compound & space group & theory & result \\
\hline
GaFeO3 & R-3c & ML-r2SCANh & high-frequency dielectric constant 5.01 \\
Li2U3V2O15 & I41/amd & ML-r2SCAN & high-frequency dielectric constant 3.67 \\
CrPSe4 & C2/m, #12 & ML-r2SCAN and r2SCAN+rVV10 & high-frequency dielectric constant 9.0 \\
RhPSe & R3m, #160 & ML-r2SCAN & high-frequency dielectric constant 18.1 \\
Mn2Ba3O7 & I4/mmm, #139 & ML-HSE06 & high-frequency dielectric constant 5.75 \\
Ti6Ca9S10O5F12 & C2/c, #15 & ML-HSE06 & high-frequency dielectric constant 4.92 \\
Al3GaSc2La2O12 & P-1, #2 & ML-HSE06 & high-frequency dielectric constant 3.73 \\
SrCa2GeS4 & P21/c & ML-r2SCAN and r2SCAN+rVV10 & high-frequency dielectric constant 5.47 \\
MoWSrO7 & P2_1/c, #14 & ML-r2SCAN & electronic contribution to the dielectric constant from r2SCAN 3.32 \\
C5H4 & Pm, #6 & ML-HSE06 & high-frequency dielectric constant 3.19 \\
thenardite-type cadmium orthosilicate & - & ML-r2SCAN & high-frequency dielectric constant 3.65 \\
NaOH·H2O & P2_1/c, #14 & ML-r2SCAN & high-frequency dielectric constant 2.19 \\
SnAu2CdS4 & P2/c, #13 & ML-HSE06 & high-frequency dielectric constant 6.86 \\
BaZr2TiIn4Te12Pb2 & P-42m, #111 & ML-r2SCAN & electronic contribution to the dielectric constant from r2SCAN 10.8 \\
Pb3Li14K2O14 & Immm, #71 & ML-HSE06 & high-frequency dielectric constant 3.36 \\
NiMoO4 (nickel(II) molybdate) & R-3, #148 & ML-r2SCAN+U and HSE06 & high-frequency dielectric constant 3.86 \\
GaNb3O6 & P6322 & ML-r2SCANh & high-frequency dielectric constant 8.6 \\
Bi2HoO4Br & P-31m, #162 & ML-r2SCAN+U and HSE06 & high-frequency dielectric constant 5.03 \\
NaPa2Tl3O7 & P21/m & ML-r2SCAN & electronic contribution to the dielectric constant from r2SCAN 5.07 \\
Cu2Be7O9 & Pm-3m & ML-HSE06 & high-frequency dielectric constant 3.52 \\
RaNiO3 & P63/mmc & ML-r2SCAN+U & high-frequency dielectric constant 5.51 \\
Li5BN4 & P4/mmm, #123 & ML-HSE06 & high-frequency dielectric constant 3.60 \\
WSc8N10 & C2/m, #12 & ML-r2SCAN & electronic contribution to the dielectric constant from r2SCAN 10.3 \\
NiMg2O4 & I4_1/a, #88 & ML-r2SCAN & electronic contribution to the dielectric constant from r2SCAN 6.42 \\